Estimated by a model fitted to DFT

Compound	Space group	System	Method	Result
ZB GaAs	-	Ag-on-Ga substitution as a nearest neighbour of N occupying one As site	ML-estimated HSE06	neutral binding energy 0.47 eV
wurtzite AlN	-	one Li atom in an interstitial position in the first coordination shell of substitutional Sn on the Al site	estimated HSE06	energy lowering upon pairing, Sn_Al(-1) + Li_i(-1) → Sn_Al–Li_i(-2) 1.22 eV
4H-SiC	-	B_Si-Pt_C pair	ML-estimated HSE06	energy lowering upon pairing, B_Si(0) + Pt_C(+3) → B_Si–Pt_C(+3) 3.23 eV
bixbyite Y2O3	-	Mg on Y's site next to Zn on Y's site	estimated HSE06	energy released by the reaction Mg_Y(-1) + Zn_Y(-3) → Mg_Y–Zn_Y(-4) -0.49 eV
Si-I	-	fluorine replacing a silicon atom next to a Li_i interstitial	estimated HSE06	binding energy at E_F = the valence band's top -0.08 eV
bixbyite In2O3	-	nearest-neighbor pair of a Na atom at an interstitial site and Zr at an In site	estimated HSE06	binding energy for all-neutral constituents -0.33 eV
HfZrO4	Pc	vacancy left by a missing Zr atom and K on the Zr sublattice on neighbouring sites, an ordered alloy	ML-HSE06	binding energy (positive if they attract) (K_Zr(-1) + v_Zr(0) → K_Zr–v_Zr(-1)) 2.11 eV
bulk hexagonal BN	-	niobium in place of one boron atom next to interstitial oxygen	surrogate HSE06	E_B (neutral) 3.19 eV
monoclinic HfO2	P21/c	nearest-neighbor pair of an O interstitial and Mg at a Hf site	surrogate HSE06	binding energy, neutral complex from neutral partners 1.41 eV
monoclinic Ga2O3	-	K interstitial beside Sb on the Ga site	estimated HSE06	charge-conserving binding energy for Sb_Ga(0) + K_i(+1) → Sb_Ga–K_i(+1) 0.16 eV
hafnon, HfSiO4	-	substitutional In on the Hf sublattice paired with the O vacancy	ML-predicted HSE06	fixed-charge binding energy for In_Hf(-1) + v_O(-2) → In_Hf–v_O(-3) 0.27 eV
diamond-cubic Ge	Fd-3m	complex of substitutional S on the Ge sublattice and a Cu_i interstitial	ML-HSE06	binding energy (attraction positive) for S_Ge(0) + Cu_i(+1) → S_Ge–Cu_i(+1) 0.79 eV